# Neural-network predictions for possibly hypothetical materials

a GaAs₁₋ₓPₓ (x = 0.125)/GaAs₁₋ₓPₓ (x = 0.0625) heterostructure on GaAs(001) was studied in ML-HSE06 with spin–orbit coupling (remark: this method failed a lab check), where its hole barrier from the first layer into the second equals -0.02 eV.
Na2AlInSi2O8 (I-4) was studied in ML-r²SCAN, where its static dielectric constant equals 6.12.